Surrogate-model predictions

Crystal  Space group  System  Functional  Remark  Transition level below conduction band (+3/+2) [eV]
theta-Al2O3  C2/m  nearest-neighbor pair of rhenium on the aluminum site and a N_O substitution  ML-predicted HSE06  shallow levels aren't counted  6.52